Calculated results with some random noise added

Calculations on the Si-vacancy pair (Si<sub>Ga</sub>–V<sub>Ga</sub>) in zinc-blende gallium(III) arsenide with approximate hybrid DFT (HSE06) yield a transition level below conduction band (0/-1) of 1.02 eV.

Calculations on the Al-Y pair (Al<sub>Hf</sub>–Y<sub>Hf</sub>) in ferroelectric orthorhombic hafnium dioxide with approximate hybrid DFT (HSE06) (remark: the host may rearrange around Al_Hf–Y_Hf(+2); the host may rearrange around Al_Hf–Y_Hf(+1)) yield a transition level below conduction band (+2/+1) of 6.13 eV.

With approximate hybrid DFT (HSE06), we obtain for a Be substitutional (Be<sub>C</sub>) in cubic diamond (carbon) a transition level below conduction band (-1/-2) of 2.98 eV.

With approximate hybrid DFT (HSE06), we obtain for the vacancy-H pair (V<sub>Zr</sub>–H<sub>i</sub>) in ordered Hf<sub>0.5</sub>Zr<sub>0.5</sub>O<sub>2</sub> [Pc, No. 7] (long-range-ordered alloy) (remark: the host may rearrange around v_Zr–H_i(0)) a transition level below conduction band (0/-1) of 3.96 eV.

With approximate hybrid DFT (HSE06), we obtain for the Al-P pair (Al<sub>Ge</sub>–P<sub>Ge</sub>) in hexagonal germanium oxide (remark: the host may rearrange around Al_Ge–P_Ge(-2); Al_Ge–P_Ge(-2) may not be converged; at or just beyond a band edge in HSE06) a transition level below conduction band (0/-2) of -0.68 eV.

With approximate hybrid DFT (HSE06), we obtain for the Sr-Sr pair (Sr<sub>Zr</sub>–Sr<sub>Zr</sub>) in baddeleyite (zirconium oxide) (remark: the host may rearrange around Sr_Zr–Sr_Zr(-2)) a transition level below conduction band (-2/-4) of 2.84 eV.

Calculations on the Hf-vacancy pair (Hf<sub>Al</sub>–V<sub>La</sub>) in rhombohedral lanthanum aluminum oxide with approximate hybrid DFT (HSE06) yield a transition level below conduction band (-1/-2) of 4.47 eV.

With approximate hybrid DFT (HSE06), we obtain for the B-Mn pair (B<sub>Ga</sub>–Mn<sub>Ga</sub>) in wurtzite gallium(III) nitride a transition level below conduction band (0/-1) of 1.34 eV.

Calculations on the Al-N pair (Al<sub>Si</sub>–N<sub>O</sub>) in hafnon (hafnium orthosilicate) with approximate hybrid DFT (HSE06) (remark: the host may rearrange around Al_Si–N_O(+2)) yield a transition level below conduction band (+2/-1) of 5.15 eV.

With approximate hybrid DFT (HSE06), we obtain for Ge on Y's site next to a vacancy of O in cubic Y2O3 [Ia-3] a transition level below conduction band (-1/-2) of 1.75 eV.

With approximate hybrid DFT (HSE06), we obtain for Sr on La's site next to Zr on La's site in hexagonal La2O3 [P-3m1] (remark: the host may rearrange around Sr_La–Zr_La(-1)) a transition level below conduction band (0/-1) of 0.08 eV.

With approximate hybrid DFT (HSE06), we obtain for interstitial H (H<sub>i</sub>) in dicopper oxide [Pn-3m, No. 224] (remark: the host may rearrange around H_i(-1)) a transition level below conduction band (0/-1) of 0.68 eV.

Calculations on Y on Zr's site next to Y on Zr's site in ZrSiO4 [I41/amd] with approximate hybrid DFT (HSE06) yield a transition level below conduction band (-1/-2) of 6.02 eV.

With approximate hybrid DFT (HSE06), we obtain for the Ga-vacancy pair (Ga<sub>In</sub>–V<sub>In</sub>) in bixbyite indium sesquioxide (remark: Ga_In–v_In(+2) can rearrange into a lower defect; the host may rearrange around Ga_In–v_In(+2); the host may rearrange around Ga_In–v_In(+1)) a transition level below conduction band (+2/+1) of 2.01 eV.

Calculations on the La-F pair (La<sub>Ca</sub>–F<sub>i</sub>) in fluorite calcium difluoride with approximate hybrid DFT (HSE06) (remark: the host may rearrange around La_Ca–F_i(-1)) yield a transition level below conduction band (0/-1) of -0.1 eV.

With approximate hybrid DFT (HSE06), we obtain for the As-S pair (As<sub>Si</sub>–S<sub>C</sub>) in 4H-carborundum a transition level below conduction band (+2/+1) of 1.86 eV.